Crystal; Space group; System; Theory; Ionisation energy of the defect's deepest level with respect to the closer band edge [eV]
tungsten disulfide; No. 194; Mn_W; ML-r2SCAN+rVV10, against HSE06's band edges; 0.62
Al4 Ga1 Sb5; No. 36; Cl_i; ML-r2SCAN+rVV10, against HSE06's band edges; 0.449
N2 O1 Zr2; No. 12; F_i; ML-r2SCAN, against HSE06's band edges; 0.98
Al7 In1 N8; No. 8; Co_i; ML-r2SCAN, against HSE06's band edges; 1.68